At the ML-r²SCAN level, Cr2Al2C in P63/mmc shows a fraction of daylight transmitted by a 10-nm-thick film of 23.1 %.
According to ML-r²SCAN, AcPtPb in P-62m has a plasma frequency along the direction where it is lowest of 1.90 eV.
According to ML-r²SCAN, gadolinium indium silicide (GdInSi) in P-6m2 has a modulus of the electron spin polarization P(EF) of 0.4 %.
At the ML-r²SCAN level, ZnFe15Cu8Ir in Cm shows a N(EF) of 0.575 per eV per atom.
According to ML-r²SCAN, lanthanum nickel indium oxide (La2Ni4InO) in Pmm2 has an interband ε2 at 3 eV of 10.9.
According to ML-r²SCAN, NiIr intermetallic in Pnma has a net magnetization of 0.196 μ_B/atom.
At the ML-r²SCAN level, copper scandium oxide (CuSc3O5) in P2_1/m shows a vib. free energy (200 K) of 55.1 meV/atom.
According to ML-r2SCAN+rVV10, Ca5GeSe6 in C2/c has a Debye temperature θD from the average phonon frequency of 277 K.